GaAs/In0.5625Ga0.4375As on Ge(110)
functional: ML-HSE06+SOC
remark: this method failed a lab check
band offset CBM(In₀.₅₆₂₅Ga₀.₄₃₇₅As) − CBM(GaAs): -0.33 eV

In₀.₇₅Al₀.₂₅As₀.₈₇₅Sb₀.₁₂₅/In₀.₁₂₅Al₀.₆₈₇₅Ga₀.₁₈₇₅As₀.₄₃₇₅Sb₀.₅₆₂₅ heterojunction grown on InP(001)
functional: ML-HSE06+SOC
remark: this method failed a lab check
band offset CBM(In₀.₁₂₅Al₀.₆₈₇₅Ga₀.₁₈₇₅As₀.₄₃₇₅Sb₀.₅₆₂₅) − CBM(In₀.₇₅Al₀.₂₅As₀.₈₇₅Sb₀.₁₂₅): 0.87 eV

HgCdTe (68.75% Hg)/CdSe heterojunction grown on CdTe(001)
functional: ML-HSE06+SOC
remark: this method failed a lab check
band offset CBM(CdSe) − CBM(Hg₀.₆₈₇₅Cd₀.₃₁₂₅Te): 0.23 eV

HgCdSe (18.75% Hg)/InAlAs (75% In) heterojunction grown on Zn₀.₁₂₅Cd₀.₈₇₅Se(001)
functional: ML-HSE06+SOC
remark: this method failed a lab check
band offset CBM(In₀.₇₅Al₀.₂₅As) − CBM(Hg₀.₁₈₇₅Cd₀.₈₁₂₅Se): 0.31 eV

Al₀.₅Ga₀.₅As₀.₉₃₇₅Sb₀.₀₆₂₅/Al₀.₈₇₅Ga₀.₁₂₅As₀.₅₆₂₅P₀.₄₃₇₅ heterojunction grown on GaAs(001)
functional: ML-HSE06+SOC
remark: this method failed a lab check
band offset CBM(Al₀.₈₇₅Ga₀.₁₂₅As₀.₅₆₂₅P₀.₄₃₇₅) − CBM(Al₀.₅Ga₀.₅As₀.₉₃₇₅Sb₀.₀₆₂₅): -0.39 eV

AlGaN (37.5% Al)/AlSb heterojunction grown on GaN(0001)
functional: ML-HSE06+SOC
remark: this method failed a lab check
band offset CBM(AlSb) − CBM(Al₀.₃₇₅Ga₀.₆₂₅N): -0.43 eV

GaAsP (31.25% P)/In₀.₀₆₂₅Al₀.₅₆₂₅Ga₀.₃₇₅As₀.₇₅P₀.₂₅ heterojunction grown on GaAs(001)
functional: ML-HSE06+SOC
remark: this method failed a lab check
band offset CBM(In₀.₀₆₂₅Al₀.₅₆₂₅Ga₀.₃₇₅As₀.₇₅P₀.₂₅) − CBM(GaAs₀.₆₈₇₅P₀.₃₁₂₅): 0.06 eV

InAs/In0.75Ga0.25P on In0.25Al0.75As(110)
functional: ML-HSE06+SOC
remark: this method failed a lab check
band offset CBM(In₀.₇₅Ga₀.₂₅P) − CBM(InAs): 0.48 eV

GaAsP (25% P)/AlGaAs (68.75% Al) heterojunction grown on GaAs(001)
functional: ML-HSE06+SOC
remark: this method failed a lab check
band offset CBM(Al₀.₆₈₇₅Ga₀.₃₁₂₅As) − CBM(GaAs₀.₇₅P₀.₂₅): 0.12 eV

CdS/InAlAs (25% In) heterojunction grown on GaAs(001)
functional: ML-HSE06+SOC
remark: this method failed a lab check
band offset CBM(In₀.₂₅Al₀.₇₅As) − CBM(CdS): 0.93 eV

In₀.₂₅Ga₀.₇₅As₀.₃₁₂₅Sb₀.₆₈₇₅/In₀.₅Al₀.₅As₀.₃₁₂₅Sb₀.₆₈₇₅ heterojunction grown on InAs(001)
functional: ML-HSE06+SOC
remark: this method failed a lab check
band offset CBM(In₀.₅Al₀.₅As₀.₃₁₂₅Sb₀.₆₈₇₅) − CBM(In₀.₂₅Ga₀.₇₅As₀.₃₁₂₅Sb₀.₆₈₇₅): 0.47 eV

In₀.₅₆₂₅Ga₀.₄₃₇₅As₀.₀₆₂₅Sb₀.₉₃₇₅/GaAsSb (81.25% Sb) heterojunction grown on GaSb(110)
functional: ML-HSE06+SOC
remark: this method failed a lab check
band offset CBM(GaAs₀.₁₈₇₅Sb₀.₈₁₂₅) − CBM(In₀.₅₆₂₅Ga₀.₄₃₇₅As₀.₀₆₂₅Sb₀.₉₃₇₅): -0.18 eV